Properties predicted by machine learning for possibly hypothetical materials.

We ran ML-r2SCAN on Ba5La3Ge6B18Sb3 [P4/mmm] and found that its real relative permittivity (n² − k²) at 633 nm is 4.6.